## Ca3Sb7As2Pd7 (space group C2/m)
ML-r²SCAN results
bulk modulus: 84 GPa

## Gd3Al3NiSn3O13 (space group #36)
ML-B3LYP results
remark: without LO-TO splitting
highest zone-center phonon: 858 cm-1